Estimates, from a fitted model

For each compound: ML-estimated Debye temperature [K]; ML-estimated formation enthalpy [eV/atom]; ML-estimated thermal conductivity κ [W/m·K]; ML-estimated shear modulus μ [GPa]
Sm2FeSi4: 390 -0.66 2.54 65
HfNbTiTaZr: 190 -0.07 14.7 34
SrAg₂Hg₂O₄: 180 -0.95 1.26 19
SiGe₂Rh₅: 320 -0.64 7.0 74
B4N2O18Sr7: 380 -2.66 1.50 29
Ba₀.₁Sr₁.₉Ti₂Sb₂OF₂: 250 -2.41 1.54 36
LiCoP: 430 -0.69 15.7 49
SrGe5: 270 -0.25 6.1 31
W0.95Nb0.05: 380 -0.01 99 160
Ca₃Bi₀.₃₈Pb₀.₆₂N: 320 -1.02 1.88 42
Cu₁₀Cd₂Sb₄Se₁₃: 200 -0.29 0.71 19
SbSe2: 170 -0.21 1.35 14
Ga5Y2: 330 -0.61 20.0 49
WS₀.₁₂O₀.₈₈Se: 250 -1.17 12.4 45
Fe₃Ni₂Se₃.₂Te₀.₈: 230 -0.33 4.45 28
Yb5Ge2.91Si0.09: 210 -0.82 1.38 31